## platinum (111)/praseodymium niobate (110) stack
ML-r2SCAN+rVV10 results
remark: this method failed a lab check
work of separation: 1.07 J/m²

## orthorhombic Sr5Sn2As6 [Pbam, #55], Sr diffusion via vacancies, ion charge: 2, path: the easiest
ML-HSE06 on a learned potential's paths results
migration barrier: 0.64 eV

## cubic TaMnPdGa [F-43m, #216]
ML-HSE06 hybrid DFT results
estimated band gap: 0.00 eV

## monolayer ZrS2 on AuAl2(111)
ML-r2SCAN+rVV10 results
unrelaxed work of separation: 1.03 J/m²

## glassy Zn–Ge–Te–Se (8 at.% Zn, 26 at.% Ge, 42 at.% Te and 24 at.% Se)
ML-r2SCAN+rVV10 results
remark: a learned potential made the glass
formation energy: -0.10 eV/atom

## titanium (10-10)/sodium chloride (100)
ML-r2SCAN+rVV10 with HSE06 band edges results
remark: this method failed a lab check
electron barrier: 1.17 eV

## monoclinic SrY2ThTe6 [C2/m, #12]
ML-r2SCAN+rVV10 results
hole mass: 0.69 m_e

## orthorhombic MgZnSe2 [Pmn21, #31], Sb incorporated on the Se sublattice (Sb_Se)
an ML model of the study of a defect (r2SCAN+rVV10, against HSE06's band edges) results
remark: further charges may be stable
defect's formation energy in mid-gap, under the growth that favours it: 1.43 eV

## monoclinic Zr2Cr2Si2C [C2/m, #12], (0 0 1) slab
ML-r2SCAN meta-GGA results
work function: 3.95 eV

## Ir(SO4)2 [C2/m], neutral S vacancy, S-rich
ML-r2SCAN meta-GGA results
formation energy: 6.12 eV

## β-Al0.5Ga1.5O3/β-Al0.25In0.25Ga1.5O3 on β-AlIn0.5Ga0.5O3(−201)
an ML model of a dielectric-dependent hybrid with spin–orbit coupling results
remark: this method failed a lab check
hole barrier from the first layer into the second: -0.07 eV

## monoclinic Na2LiPaS4 [P2/m, #10], neutral S vacancy (V_S), S-rich
ML-r2SCAN meta-GGA results
formation energy: 3.60 eV

## amorphous As14Si19Te67
ML-r2SCAN+D3 results
remark: a learned potential made the glass
formation energy: 0.06 eV/atom

## triclinic AgZn3InS5 [P1, #1], Li incorporated on the Zn sublattice (Li_Zn)
ML-r2SCAN with HSE06 band edges results
remark: further charges may be stable
transition level above valence band (0/-1): 0.19 eV

## TiW (100) [bcc (100)]/magnesium aluminate (100), lattice match 2
ML-r2SCAN+rVV10 with HSE06 band edges results
remark: this method failed a lab check
electron barrier: 2.58 eV

## monoclinic ZnGeSbP [Cc, #9], Rh incorporated on the Ge sublattice (Rh_Ge)
ML-r2SCAN with HSE06 band edges results
remark: further charges may be stable
transition level above valence band (0/-1): 0.48 eV